Machine-learning estimates, not calculations

At the estimated r2SCAN+rVV10 level, Fd-3m SrPd2(100) on Fm-3m Co2FeAl(100) shows a work of interfacial separation of 3.1 J m-2.
At the estimated r2SCAN+rVV10 level, an orthorhombic YSi(111)/CsCl-type SmRh(100) stack shows a work of interfacial separation of 3.4 J m-2.
According to estimated r2SCAN+rVV10, a cubic LaH2(110)/tetragonal BaSrTi2O6(100) [perovskite (110)] stack (remark: this method failed a lab check: work of separation) has a work of interfacial separation of 1.9 J m-2.
According to estimated r2SCAN+rVV10, an orthorhombic Ca2SnO4(010)/tetragonal KrF2(112) stack has a work of interfacial separation of 1.8 J m-2.
At the estimated r2SCAN+rVV10 level, a hexagonal AlB2(10-12)/cubic CaS(100) stack (remark: this method failed a lab check: work of separation) shows a work of interfacial separation of 0.8 J m-2.
At the estimated r2SCAN+rVV10 level, Cd(0001) on LiYF4(112) (scheelite structure) (remark: this method failed a lab check: a work of adhesion's change between two substrates) shows a work of separation (WoS) of 0.3 J m-2.
At the estimated r2SCAN+rVV10 level, R-3m LiPb(11-20) on P4/nmm InBi(001) shows a work of interfacial separation of 0.6 J m-2.
At the estimated r2SCAN+rVV10 level, a cubic CaS(100)/rhombohedral GeTe(11-20) stack shows a work of interfacial separation of 0.4 J m-2.